# A fitted model's guesses for materials that may not exist (not simulated directly)

OsSi/a-ZrO2, with 7 interfacial O atoms per nm²; ML-DFT (r2SCAN) (remark: a learned potential made the glass; this method failed a lab check); effective workfunction Φ_eff: 4.32 eV
largely disordered Zr3Tc/a-HfO2; ML-DFT (r2SCAN) (remark: a learned potential made the glass; this method failed a lab check); effective workfunction Φ_eff: 3.54 eV
Tl3Hf on amorphous HfO2; ML-DFT (r2SCAN) (remark: a learned potential made the glass; this method failed a lab check); effective workfunction Φ_eff: 3.59 eV
Ni3Zr/a-SiO2; ML-DFT (r2SCAN) (remark: a learned potential made the glass; this method failed a lab check); effective workfunction Φ_eff: 4.02 eV